Estimates, from a fitted model

# ML-estimated volume modulus [GPa]; ML-estimated heat conductivity [W/(m K)]
MoRhCoV is 240 38
Ni9Mn7 is 130 42
Be2BaK2F8 is 40 1.7
CaSr2NaBr7 is 23 0.61
Y3Cu9O19H19I8 is 35 1.2
Ta0.7Nb0.3Sb2 is 110 7.8
Ce2Ga8Ir is 90 19
GdO2 is 160 5.3
Ca0.9Mg0.1S is 64 7.6
Sn2BaO5 is 130 4.0
Fe2Hf4N is 180 3.3
Nb0.06W0.94 is 310 100
Se4Zr5 [I4/m] is 80 7.0
Ru3P is 270 9
Zr0.9Hf0.1C0.964 is 220 29
Ru0.85Ni0.15BiAs is 120 2.0